Machine-learning estimates for possibly hypothetical materials (not first-principles results)

* Ca2SrP2 [P-3m1]: ML-DFT (r2SCAN) r2SCAN gap without the coupling 2.04 eV
* Mo(110)/NaCl(110) interface: ML-r2SCAN+rVV10 with HSE06 band edges (remark: this method failed a lab check) hole barrier 4.95 eV